ML-r²SCAN+rVV10 gives the (2 1 1) Sn4TeO3 surface (space group Pm-3m) a WF of 4.1 eV.

ML-DFT (r2SCAN) gives a dilute Nb solute in Ir (space group P63/mmc) an impurity solution energy relative to its pure element of -2.2 eV.